Surrogate-model predictions

Compound & Theory & Remark & Interfacial work of separation [J/m²] \\
\hline
R-3m NaHF$_{2}$(11-20) with a Pnma Pd$_{3}$B(001) overlayer & estimated r²SCAN+rVV10 & this method failed a lab check: work of separation & 0.56 \\
Pmmn Ag$_{3}$Sn(001) with a Cmcm TaB(111) overlayer & estimated r²SCAN+rVV10 & - & 2.41 \\
Fm-3m Co$_{2}$MnSn(100) with a P4$_{2}$/mnm TaO$_{2}$(100) overlayer & estimated r²SCAN+rVV10 & - & 2.05 \\
P6/mmm TiB$_{2}$(10-11) with a P6/mmm BaAg$_{5}$(10-10) overlayer & estimated r²SCAN+rVV10 & - & 1.8 \\
Cmcm ScSi(001) with a P6$_{3}$/mmc Ta$_{2}$AlC(0001) overlayer & estimated r²SCAN+rVV10 & - & 3.69 \\
film of CuAu(101) on Bi$_{2}$O$_{3}$(010) & estimated r²SCAN+rVV10 & this method failed a lab check: a work of adhesion's change between two substrates & 0.71 \\
Fm-3m TiC(100) on Fm-3m Pt(110) & estimated r²SCAN+rVV10 & - & 3.24 \\
P2$_{1}$/m PbTi$_{3}$O$_{7}$(100) with a R-3c LaCuO$_{3}$(01-12) overlayer & estimated r²SCAN+rVV10 & this method failed a lab check: work of separation & 0.79 \\
film of Y(0001) on NaTaO$_{3}$(001) & estimated r²SCAN+rVV10 & this method failed a lab check: a work of adhesion's change between two substrates & 1.92 \\
Ru(0001) on AlPO4(10−12) (berlinite structure) & estimated r²SCAN+rVV10 & this method failed a lab check: a work of adhesion's change between two substrates & 1.05 \\
P6$_{3}$/mmc Cd(0001) with a Fm-3m Ir(110) overlayer & estimated r²SCAN+rVV10 & - & 3.22 \\
Cmcm Sr$_{2}$Ta$_{2}$O$_{7}$(010) with a P4$_{2}$/mnm IrO$_{2}$(100) overlayer & estimated r²SCAN+rVV10 & this method failed a lab check: work of separation & 0.89 \\
F-43m ZnTe(100) with a F-43m InP(110) overlayer & estimated r²SCAN+rVV10 & - & 0.68 \\
P4/nmm BiOF(001) on P-4m2 Si3Ge(110) [diamond structure (100)] & estimated r²SCAN+rVV10 & - & 1 \\
Pmmn Cu$_{3}$Ge(001) with a Pm-3m ZrRh$_{3}$(110) overlayer & estimated r²SCAN+rVV10 & - & 3.53 \\
R-3m Sb$_{2}$Te$_{3}$(0001) with a P6$_{2}$22 NbSi$_{2}$(0001) overlayer & estimated r²SCAN+rVV10 & this method failed a lab check: work of separation & 1.02 \\